Machine-learning estimates for possibly hypothetical materials

Compound; Space group; Theory; ε(0)
Na₃BaMg₃AlF₁₄; R3̄m; ML-r2SCAN; 9.1